Estimates only: a machine-learned model predicted what each named method would give, and no value below is a calculation or measurement. Some random noise has been added.

If you need the work of separation after relaxation for a layer of Ni(001) on a substrate of SrO-ended SrTiO3(001) (cubic perovskite structure) with 1.2e15 atoms/cm² of Mg sandwiched between them (remark: this method failed a lab check: a work of adhesion's change between two substrates), surrogate r2SCAN+rVV10 gives 0.9 J/m2.
Applied to O at an interstitial site attached to the vacancy-dopant cluster P4V in Ge (remark: all defects neutral), surrogate HSE06 gives the stepwise interstitial binding energy as 1.20 eV.
If you need the neutral-state binding energy for the Re_Ge substitutional defect with one Cd atom in place of a host Ge atom as its nearest neighbour in SiGe (F-43m), surrogate HSE06 gives 0.9 eV.
If you need the neutral-state binding energy for S occupying one Si site paired with substitutional Nb on the Si site at nearest-neighbour distance in SiGe (F-43m), surrogate HSE06 gives about 1.31 eV.
Property: relaxed separation work; system: Sb(0001) bonded to MnP-type NiGe(011) with 11.9 Mg atoms per square nanometre in between (remark: this method has passed no lab check, and failed one on pairs that react); surrogate r2SCAN+rVV10 value: 1.3 J/m2.
Question: For a pair of adjacent defects in La2O3 comprising substitutional Mo on the La site and a vacant O site (remark: all defects neutral), what is the binding energy in surrogate HSE06? Answer: 0.35 eV.
